Surrogate-model predictions

Crystal, Theory, Ideal work of separation (W_sep) [J m-2]
hexagonal YCu5(10-10) deposited on α-Pa(110), ML-predicted r2SCAN+rVV10, 3.3